# Output of a DFT surrogate for real and hypothetical materials (not calculations)

formula & space group & system & theory & ionization potential [eV] \\
\hline
GaP(101̄0) surface & P6₃mc & from the bulk band edges & ML-HSE06 & 5.58 \\
GaCuKF₆(112) surface & Pnma & from the bulk band edges & ML-HSE06 & 8.99 \\